Rough figures, taken from calculations and perturbed at random

approximate HSE06 predicts that the nearest-neighbour configuration of F substituting for O and a vacant O site in hexagonal La2O3 (P-3m1) has a -1/-2 thermodynamic level (from VBM) of 5.07 eV.
approximate HSE06 predicts that a nearest-neighbor pair of a Si_C substitution and Ge at a Si site in 4H-SiC (remark: Ge_Si–Si_C(+1) can rearrange into a lower defect; Ge_Si–Si_C(0) can rearrange into a lower defect) has a +1/0 level relative to the VBM of -0.08 eV.
approximate HSE06 predicts that C substituting for N next to a single Ga atom replacing Al in wurtzite AlN has a position of the 0/-1 level above the VBM of 1.92 eV.
approximate HSE06 predicts that the F-on-O substitution paired with Zr at a site normally held by Al at nearest-neighbour distance in alpha-Al2O3 (R-3c) has a +2/+1 thermodynamic level (from VBM) of 5.44 eV.